S1.34Se0.66Zr (P-3m1) has a room-temperature ML-estimated ionization energy of 6.67 eV.
BrCl has a room-temperature ML-estimated ionization energy of 7.20 eV.
HfTe1.64S0.36 (P-3m1) has a room-temperature ML-estimated ionization energy of 5.50 eV.